Within ML-r2SCAN meta-GGA, the largely disordered PtTi/HfO2 interface (remark: a learned potential made the glass) is found to have a unrelaxed work of separation of 4.0 J/m².